Estimated by a model fitted to DFT

Calculations on lutetium incorporated on the hafnium sublattice next to zirconium incorporated on the hafnium sublattice in hafnium dioxide (HfO2) (Pca21, #29) with ML-estimated HSE (remark: shallow levels aren't counted) yield a transition level above valence band (0/-1) of 0.56 eV.
Calculations on P on Si's site next to interstitial Na in 4H-SiC (P63mc) with surrogate HSE (remark: shallow levels aren't counted) yield a transition level above valence band (+2/0) of 2.74 eV.
With surrogate HSE, we obtain for iron incorporated on the aluminum sublattice next to a cobalt interstitial defect in 2H-aluminium nitride (remark: shallow levels aren't counted) a transition level above valence band (-1/-2) of 5.53 eV.
Calculations on Se on O's site next to interstitial Cr in monoclinic ZrO2 (P21/c) with surrogate HSE (remark: shallow levels aren't counted) yield a transition level above valence band (0/-1) of 4.78 eV.
Calculations on a substitutional carbon atom next to a substitutional oxygen atom in c-elemental silicon with ML-estimated HSE (remark: shallow levels aren't counted) yield a transition level above valence band (-1/-2) of 1.09 eV.
Calculations on carbon incorporated on the oxygen sublattice next to zinc incorporated on the zirconium sublattice in ordered Hf0.5Zr0.5O2 (Pc, #7) (long-range-ordered alloy) with ML-HSE (remark: shallow levels aren't counted) yield a transition level above valence band (+4/+2) of 2.66 eV.
Calculations on nitrogen incorporated on the oxygen sublattice next to titanium incorporated on the indium sublattice in bixbyite indium sesquioxide (Ia-3, #206) with estimated HSE (remark: shallow levels aren't counted) yield a transition level above valence band (+3/+2) of 1.17 eV.
Calculations on Y on Ge's site next to interstitial K in α-quartz GeO2 (P3121) with surrogate HSE (remark: shallow levels aren't counted) yield a transition level above valence band (+1/0) of 1.33 eV.